Estimates for ideal, clean interfaces

crystal	theory	remark	interfacial work of separation [J/m2]
P-3m1 PtS2 (0001)/R-3m SmSI (0001) interface	ML-estimated r2SCAN+rVV10	-	0.2
Fm-3m HfN (100)/P-3m1 Ag2F (10-10) interface	ML-estimated r2SCAN+rVV10	-	2.63
P6_3/mmc Co (0001)/I4/mcm Ni2B (101) interface	ML-estimated r2SCAN+rVV10	-	4.19
Pnma LaYO3 (001)/P2_1/c SrBiO3 (010) interface	ML-estimated r2SCAN+rVV10	-	2.11
Fm-3m Ni (110)/P4_2/mnm Bi2MgO6 (110) interface	ML-estimated r2SCAN+rVV10	this method failed a lab check: work of separation	4.44
P6/mmm HfB2(11-20) on P63/mmc Lu(10-10)	ML-estimated r2SCAN+rVV10	-	4.87
Pm-3m TiRu (100)/P-4m2 AlInP2 (100) [zincblende (110)] interface	ML-estimated r2SCAN+rVV10	this method failed a lab check: work of separation	3.32
I4_1md NbP (001)/Fm-3m Pt (110) interface	ML-estimated r2SCAN+rVV10	-	5.14
Pt(111) on BiOCl(001) (matlockite structure)	ML-estimated r2SCAN+rVV10	this method failed a lab check: a work of adhesion's change between two substrates	0.47
Fm-3m Ni (110)/P4_132 Ta3Al2C (100) interface	ML-estimated r2SCAN+rVV10	-	4.58
P6_3/mmc Ti3Al (10-10)/P6/mmm ThNi2 (0001) interface	ML-estimated r2SCAN+rVV10	-	4.53
I4_1/amd Sn (100)/Fm-3m HfN (100) interface	ML-estimated r2SCAN+rVV10	-	1.63
Fm-3m Pt (111)/P-3m1 ZrSe2 (0001) interface	ML-estimated r2SCAN+rVV10	this method failed a lab check: work of separation	1.11
Pm-3m FeCo (110)/P6_3/mmc MgMoN2 (10-12) interface	ML-estimated r2SCAN+rVV10	this method failed a lab check: work of separation	3.17
Fm-3m LaTe (100)/Fd-3m LaMg2 (110) interface	ML-estimated r2SCAN+rVV10	-	1.05
P2_13 CoSi (100)/Pm-3m CsAu (110) interface	ML-estimated r2SCAN+rVV10	this method failed a lab check: work of separation	1.06
Ta(110) on Ta-ended TaN(0001) (ε-TaN structure)	ML-estimated r2SCAN+rVV10	this method has passed no lab check, and failed one on pairs that react	5.6
C2/m Nb6C5 (11-1)/Fm-3m Rh (100) interface	ML-estimated r2SCAN+rVV10	-	4.6
Pm-3m HoMg (110)/P-3m1 MgI2 (0001) interface	ML-estimated r2SCAN+rVV10	this method failed a lab check: work of separation	0.4
Pm-3n Nb3Pt (110)/I4/mcm Nb5Ge3 (110) interface	ML-estimated r2SCAN+rVV10	-	4.75
R-3m MgAl2Se4 (0001)/P2_1/c La2SiO5 (100) interface	ML-estimated r2SCAN+rVV10	-	0.33
I4/mcm Zr2Ni(101) on R-3m CuRhO2(01-12)	ML-estimated r2SCAN+rVV10	this method failed a lab check: work of separation	3.95
Ba(110) on ZrO2(210) (polar orthorhombic hafnia structure)	ML-estimated r2SCAN+rVV10	this method failed a lab check: a work of adhesion's change between two substrates	1.26
Be(0001) on LaAlO3(10−14) (rhombohedral perovskite structure)	ML-estimated r2SCAN+rVV10	this method failed a lab check: a work of adhesion's change between two substrates	1.26
I4/mcm Ni2B (101)/C2/m MgV2O6 (001) interface	ML-estimated r2SCAN+rVV10	this method failed a lab check: work of separation	1.4
C2/c SrGa4O7 (110)/P6_3/mmc LaSeF (10-14) interface	ML-estimated r2SCAN+rVV10	-	1.35
P4/nmm LaCuOS (102)/Pm-3m KZnF3 (110) interface	ML-estimated r2SCAN+rVV10	-	0.9
I4/mmm Pa (110)/Pnma PtGe (101) interface	ML-estimated r2SCAN+rVV10	-	3.7
P4_2/n Hf3Ge (100)/Pnma Ca2GeO4 (010) interface	ML-estimated r2SCAN+rVV10	this method failed a lab check: work of separation	2.53
Fm-3m LaTe (100)/Fm-3m YSe (100) interface	ML-estimated r2SCAN+rVV10	-	0.58
Fm-3m PaN (111)/P4/mmm TaRu (101) interface	ML-estimated r2SCAN+rVV10	-	4.12
Pt3Sn(111) on TiB(210) (FeB structure)	ML-estimated r2SCAN+rVV10	this method has passed no lab check, and failed one on pairs that react	3.99